Surrogate-model predictions

1. 4H-SiC (P63mc), Ga on C's site next to interstitial C: surrogate HSE06 hybrid DFT (remark: shallow levels aren't counted) transition level above valence band (+1/0) 1.93 eV